Estimates, from a fitted model

For each compound: ML-estimated forbidden gap [eV]; ML-estimated elastic modulus [GPa]
LiBr0.04I0.96O3 (P6_3, no. 173) | 4.2 52
SrIn2P4O14 | 4.3 100
Cu0.288Ag0.032Bi2Se3 | 0.67 43
Nb3Te4IO15 | 2.9 80
K1.92Rb0.08V3O8 | 0.68 47
HoNi0.8648Co0.0552Sb | 0.23 140
Hg2Ge0.75Sn0.25Se4 | 1.2 43
Nd0.41Ba1.59NiO4 | 0.9 120
Cd6Sm4LaS5Cl17 | 3.7 42
DyP0.9As0.1S4 | 2.9 51
CsLaSn2Se6 | 1.8 30
Nd4S4O3 (Amm2, no. 38) | 2.5 100
Ag3BiO4 | 1.0 43
Bi0.94Er0.06VO4 | 2.6 90
TbLiCl4 | 6.5 34
InCuVO5 | 2.3 120
Sn0.85V0.15O2 | 3.2 250
ZrBaP2 (Pna2_1, no. 33) | 0.9 90
Ba0.06Sr2.94Bi1.06N0.97O0.05 | 0.9 80
CuScSrSe3 | 1.7 76
SnSmNdRb2Se6 | 1.8 39
TeB11H15C4Cl6 | 3.9 17
Sr3Bi1.06V0.679P0.291O0.05 | 0.27 46
RbF0.9Cu0.1 | 5.2 31
Fe2CrLaO6 (Pnma, no. 62) | 1.6 210
Co0.9Ca0.1O | 2.3 180
Zn0.1Mn0.9Ga2Se4 | 2.5 55
Ba2FeAg2Se2O2 | 1.3 80
LuRbSe5Sn3 | 1.1 45
V0.6Tl3AsSe2.4 | 0.9 22
Ga1.7Cu0.85S2.15 | 2.2 80
SrSeS3 | 2.3 42